Surrogate-model predictions

With surrogate r2SCAN+rVV10, we obtain for tetragonal YB4(100) on a cubic HoRh(111) substrate a work of separation per unit area of 3.2 J m⁻².
Calculations on WO2(111) (tugarinovite type) with a Co(0001) overlayer with surrogate r2SCAN+rVV10 (remark: this method has passed no lab check, and failed one on pairs that react) yield an interface separation energy of 2.17 J m⁻².
Calculations on tetragonal Gd2BiO2(101) on a cubic Xe(111) substrate with surrogate r2SCAN+rVV10 (remark: this method failed a lab check: work of separation) yield a work of separation per unit area of 0.2 J m⁻².
Calculations on cubic HfMo2(110) on a tetragonal Pt3Ge(112) substrate with surrogate r2SCAN+rVV10 yield a work of separation per unit area of 5.49 J m⁻².
Calculations on Fm-3m SrCl2(111) on F-43m CdS(100) with surrogate r2SCAN+rVV10 yield a work of separation per unit area of 0.33 J m⁻².
With surrogate r2SCAN+rVV10, we obtain for Zr-terminated Zr2SnC(0001) (211 MAX type) with a Sn(100) overlayer (remark: this method has passed no lab check, and failed one on pairs that react) an interface separation energy of 3.22 J m⁻².
Calculations on Pm-3m LaPb3(100) on Pnma GeS(100) with surrogate r2SCAN+rVV10 (remark: this method failed a lab check: work of separation) yield a work of separation per unit area of 0.89 J m⁻².
Calculations on cubic Yb(111) on a hexagonal CuScO2(10-10) substrate with surrogate r2SCAN+rVV10 (remark: this method failed a lab check: work of separation) yield a work of separation per unit area of 1.32 J m⁻².